According to ML-r2SCAN, intermetallic Zn2Rh9Pd in P4/mmm has an unscreened plasma energy of the conduction electrons of 4.82 eV.
At the ML-r2SCAN level, intermetallic YPt6In in P4/mmm shows an unscreened plasma energy of the conduction electrons of 4.40 eV.
According to ML-r2SCAN, intermetallic Pt3CuAu2 in P-3m1 has an unscreened plasma energy of the conduction electrons of 7.07 eV.
According to ML-r2SCAN, intermetallic TaNiCuAl in F-43m has an unscreened plasma energy of the conduction electrons of 4.79 eV.
At the ML-r2SCAN level, FeRhGe2 in P4/nmm shows an unscreened plasma energy of the conduction electrons of 3.00 eV.
At the ML-r2SCAN level, Sc2Pd2Sn in C2/c shows an unscreened plasma energy of the conduction electrons of 2.40 eV.
At the ML-r2SCAN level, intermetallic LiTi2Co9 in P4/mmm shows an unscreened plasma energy of the conduction electrons of 3.87 eV.
According to ML-r2SCAN, intermetallic CeCu3Ga4 in P4/mmm has an unscreened plasma energy of the conduction electrons of 5.22 eV.
At the ML-r2SCAN level, intermetallic Zr2NbVZn8 in Fd-3m shows an unscreened plasma energy of the conduction electrons of 2.47 eV.
At the ML-r2SCAN level, intermetallic Sr3Mg4Al2 in C2/m shows an unscreened plasma energy of the conduction electrons of 3.01 eV.
At the ML-r2SCAN level, the calcium lanthanum sulfide Ca2LaS3 in Immm shows an unscreened plasma energy of the conduction electrons of 3.60 eV.
At the ML-r2SCAN level, intermetallic ZrRhAl2 in I4/mmm shows an unscreened plasma energy of the conduction electrons of 4.18 eV.
At the ML-r2SCAN level, the zirconium aluminum copper phosphide Zr4Al2Cu3P12 in P-1 shows an unscreened plasma energy of the conduction electrons of 2.59 eV.
At the ML-r2SCAN level, intermetallic Sc4IrIn2Al in R-3m shows an unscreened plasma energy of the conduction electrons of 3.09 eV.
According to ML-r2SCAN, intermetallic ZrRhAu2 in I-4m2 has an unscreened plasma energy of the conduction electrons of 4.40 eV.
According to ML-r2SCAN, the lutetium aluminum silicide Lu2Al3Si4 in Cmce has an unscreened plasma energy of the conduction electrons of 3.90 eV.
According to ML-r2SCAN, Sc3Pd3P2Sn in Amm2 has an unscreened plasma energy of the conduction electrons of 2.78 eV.
At the ML-r2SCAN level, In5Ga5Ag in P-6m2 shows an unscreened plasma energy of the conduction electrons of 6.76 eV.
At the ML-r2SCAN level, intermetallic FeCuZn6 in P4/mmm shows an unscreened plasma energy of the conduction electrons of 5.51 eV.
At the ML-r2SCAN level, intermetallic DyTi2Nb2Zn14 in P-3m1 shows an unscreened plasma energy of the conduction electrons of 2.57 eV.
At the ML-r2SCAN level, intermetallic Y4NiPd2 in R-3m shows an unscreened plasma energy of the conduction electrons of 3.95 eV.
According to ML-r2SCAN, the platinum palladium telluride PtPd2Te4 in C2/m has an unscreened plasma energy of the conduction electrons of 4.31 eV.
According to ML-r2SCAN, Ac3Zn2Si4 in C2/m has an unscreened plasma energy of the conduction electrons of 3.00 eV.
According to ML-r2SCAN, intermetallic Al2Zn4Ga6Cu3 in I4/mmm has an unscreened plasma energy of the conduction electrons of 7.32 eV.